Surrogate-model predictions

crystal; space group; case; functional; remark; (+3/+2) level measured from the valence band maximum [eV]
4H-SiC; P63mc; Ge in place of one C atom paired with a Sc atom occupying a Si site; surrogate HSE06; shallow levels aren't counted; 0.14